Within ML-DFT (r2SCAN), monoclinic Y$_{8}$AlSi$_{16}$Ag$_{7}$Pd$_{8}$ in #4 is found to have a predicted band gap of 0.00 eV.

Within ML-r2SCAN, quasi-harmonic to first order, orthorhombic NO$_{3}$Br in #20 is found to have a r²SCAN orientation-averaged coefficient of linear thermal expansion at 300 K of 32.0 ppm/°C.

Within ML-r2SCAN+rVV10, the Ni (100)–1L InSe interface is found to have a W$_{ad}$ (unrelaxed) of 1.88 J/m^2.

Within ML-r2SCAN+rVV10, triclinic La$_{16}$Mg$_{3}$In$_{9}$Sn$_{4}$ in #1 is found to have an enthalpy of formation of -0.63 eV atom⁻¹.

the Ti (0001)/rhombohedral BaTiO$_{3}$ (11$\bar{2}$0) interface was studied in ML-r2SCAN+rVV10 with HSE06 band edges (remark: this method failed a lab check), where its n-type barrier height equals 0.20 eV.

Within ML-r2SCAN+rVV10, orthorhombic RaBiO$_{2}$Br in #63 is found to have a hole effective mass of 3.16 m_e.

Within ML-r2SCAN+rVV10, orthorhombic Si$_{3}$S$_{2}$IBr$_{2}$Cl in #63 is found to have a predicted band gap of 2.63 eV.

monoclinic Hf$_{3}$Ta$_{9}$Mn$_{2}$Zn$_{4}$O$_{18}$ in #6 was studied in ML-DFT (r2SCAN), where its G equals 90 GPa.